Estimates, from a fitted model

compound | ML-estimated band gap E_g [electronvolts]
RbCuZrSe₂.₈₈Te₀.₁₂: 0.86
Ba3TeSb2O9: 3.13
GaAs₀.₀₃P₀.₉₇: 2.22
V₀.₉₄In₀.₀₆O₂: 0.72
Li0.7Tl0.3SbS2: 1.67
Hg3Bi2(SH4)2: 1.99
Lu0.71Pr0.29NbO4: 4.59
CoAs₀.₆Bi₀.₄Se: 0.27
Tl₂Ge₀.₀₅Si₀.₉₅Se₃: 1.75
MgAs2S4: 2.20
Na₁.₄K₀.₆Li₂B₂O₅: 5.96
YbAs0.8P1.2: 0.61
BeAs₂Ge: 1.44
RbCe₀.₀₅Tm₀.₉₅O₂ (space group R3̄m): 5.39
Zn₀.₉₈Hg₀.₀₂Se: 2.44
KGd0.95Pr0.05Te2: 2.22